| Compound | Space group | System | Method | Remark | Result |
|---|---|---|---|---|---|
| sillenite Bi12CoO20 | - | - | ML-r2SCAN+U | - | effective mass of holes 3.2 m_e |
| SrZr4(AsO4)6 | R-3 | vacancy on the oxygen sublattice, Δμ at the growth limit of lowest defect ΔHf | ML-r2SCAN with HSE06 band edges | further charges may be stable | defect formation energy with EF halfway between the VBM and CBM 1.3 eV |